Learned estimates of DFT results for known or invented materials (not calculations).

With an ML model of a learned potential, we obtain for melt-quenched amorphous S₄₃Sb₃₈As₁₉ a mass density of 4.35 g/cc.
With an ML model of a learned potential, we obtain for melt-quenched amorphous Se₇₀As₂₂Ga₈ a mass density of 4.31 g/cc.